Estimates for ideal, clean interfaces

Task: estimate the ML-r²SCAN+rVV10 result for a W<sub>2</sub>B (211)/Y<sub>2</sub>BiO<sub>2</sub> (101) junction.
Answer: interfacial work of separation 1.88 J m⁻²

Task: estimate the ML-r²SCAN+rVV10 result for Si-terminated W<sub>5</sub>Si<sub>3</sub> (110) (W5Si3 type) covered by Ta (110) (remark: this method has passed no lab check, and failed one on pairs that react).
Answer: interfacial work of separation 4.45 J m⁻²

Task: estimate the ML-r²SCAN+rVV10 result for a CuAl (10-1)/BaCu<sub>2</sub>Se<sub>2</sub> (001) junction (remark: this method failed a lab check: work of separation).
Answer: interfacial work of separation 2.35 J m⁻²

Q: What does ML-r²SCAN+rVV10 give for a TiTc (110)/CoB (001) junction?
A: The interfacial work of separation is 4.81 J m⁻².

Q: What does ML-r²SCAN+rVV10 give for Pnnm CrB4(101) on Pm-3m NbRh3(100)?
A: The interfacial work of separation is 5.01 J m⁻².

Task: estimate the ML-r²SCAN+rVV10 result for a KMgF<sub>3</sub> (110)/ZnGeP<sub>2</sub> (101) junction.
Answer: interfacial work of separation 0.54 J m⁻²

Task: estimate the ML-r²SCAN+rVV10 result for Pm-3m Ti3AlC(110) on P63/mmc Co(10-10).
Answer: interfacial work of separation 5.31 J m⁻²

Task: estimate the ML-r²SCAN+rVV10 result for a Ni<sub>2</sub>Si (100)/ZrB<sub>2</sub> (11-20) junction.
Answer: interfacial work of separation 4.19 J m⁻²

Q: What does ML-r²SCAN+rVV10 give for a TmTl (110)/P (010) junction (remark: this method failed a lab check: work of separation)?
A: The interfacial work of separation is 1.56 J m⁻².

Task: estimate the ML-r²SCAN+rVV10 result for an IrSi (011)/Pd (111) junction.
Answer: interfacial work of separation 3.7 J m⁻²

Q: What does ML-r²SCAN+rVV10 give for a TaNi<sub>2</sub> (112)/Pd<sub>7</sub>Se<sub>4</sub> (010) junction?
A: The interfacial work of separation is 4.18 J m⁻².

Task: estimate the ML-r²SCAN+rVV10 result for a Pd (100)/Li<sub>3</sub>Sb (110) junction (remark: this method failed a lab check: work of separation).
Answer: interfacial work of separation 2.62 J m⁻²

Task: estimate the ML-r²SCAN+rVV10 result for a Nb<sub>2</sub>C (100)/B (01-12) junction (remark: this method failed a lab check: work of separation).
Answer: interfacial work of separation 4.16 J m⁻²

Q: What does ML-r²SCAN+rVV10 give for a Ta<sub>2</sub>C (10-10)/TaTe<sub>4</sub> (100) junction?
A: The interfacial work of separation is 2.55 J m⁻².

Q: What does ML-r²SCAN+rVV10 give for WSi-terminated W<sub>5</sub>Si<sub>3</sub> (110) (W5Si3 type) covered by Pd (001) (remark: this method has passed no lab check, and failed one on pairs that react)?
A: The interfacial work of separation is 4.78 J m⁻².

Q: What does ML-r²SCAN+rVV10 give for a Nb<sub>3</sub>Sn (111)/RuAl (111) junction?
A: The interfacial work of separation is 6.03 J m⁻².